Rough figures, taken from calculations and perturbed at random

1. Y2O3 [Ia-3], migration of interstitial Pd, bixbyite, charge +2, unpaired electrons: 2: approximate r2SCAN (remark: If the spin changes on the way, to 0 unpaired electrons, the barrier in r2SCAN could be as low as 1.27 eV; If the spin changes on the way, to 0 unpaired electrons, the barrier in HSE06 could be as low as 1.28 eV) migration energy (in all three dimensions) 2.03 eV
2. ZnTe [F-43m], +1 state of Ag atom at an interstitial site, zinc-blende: approximate r2SCAN rate-limiting migration barrier (in all three dimensions) 0.55 eV
3. SiC, +2 state of the interstitial Fe atom, 3C: approximate r2SCAN (remark: At the highest saddle the closed shell isn't the lowest electronic state; If the spin changes on the way, to 4 unpaired electrons, the barrier in r2SCAN could be as low as 2.76 eV; If the spin changes on the way, to 4 unpaired electrons, the barrier in HSE06 could be as low as 2.55 eV; If the spin changes on the way, to 2 unpaired electrons, the barrier in r2SCAN in the smaller cell could be as low as 2.86 eV) migration barrier (in all three dimensions) 3.47 eV
4. orthorhombic Si2N2O, C_int in charge state 0: approximate r2SCAN (remark: At the highest saddle the closed shell isn't the lowest electronic state) migration barrier (in all three dimensions) 3.33 eV
5. GeO2 [P42/mnm], vacancy-assisted N on O sites (with V_O) with charge +1, rutile: approximate HSE06 diffusion barrier (in all three dimensions) 2.36 eV
6. Ni [Fm-3m], In migration by the vacancy mechanism, fcc, on Ni's site, paired with a vacancy of Ni: approximate r2SCAN hopping barrier for long-range diffusion (in all three dimensions) 1.31 eV
7. TiO2, In on Ti moving with a neighbouring V_Ti in the -5 charge state, rutile: approximate HSE06 (remark: The guest and the vacancy have formal charges of one sign, so they may repel, and be kept together only by the definition) migration energy (in all three dimensions) 1.53 eV
8. SiGe [F-43m], migration of interstitial Zr, ordered zinc-blende, charge +1, unpaired electrons: 3: approximate r2SCAN (remark: If the spin changes on the way, to 1 unpaired electrons, the barrier in r2SCAN could be as low as 1.99 eV; If the spin changes on the way, to 1 unpaired electrons, the barrier in HSE06 could be as low as 2.05 eV) activation energy for migration (in all three dimensions) 2.39 eV
9. Ge [Fd-3m], C_Ge–V_Ge pair with charge 0, diamond-cubic: approximate r2SCAN (remark: The final single points moved r2SCAN's barrier by -0.16 eV, so it depends on the k-points, or on which electronic state a run finds; At the lowest form or the saddle a carrier is only weakly bound, and spreads over much of the supercell) migration barrier (in all three dimensions) 2.03 eV
10. Ga2O3 [C2/m], S atom at an interstitial site with charge +2, β-phase: approximate r2SCAN energy barrier for diffusion (excluding formation) (along [0 1 0]) 0.95 eV
11. cubic BN, Ni in interstitial configuration, q = 0: approximate r2SCAN long-range migration barrier (in all three dimensions) 1.19 eV
12. AlN [P63mc], interstitial Si diffusion, wurtzite, charge +4: approximate r2SCAN (remark: r2SCAN's barrier changed by +0.40 eV from the smaller supercell to the larger, so it may not be converged in the cell's size) kinetic barrier to long-range diffusion (within the (0 0 1) plane) 2.63 eV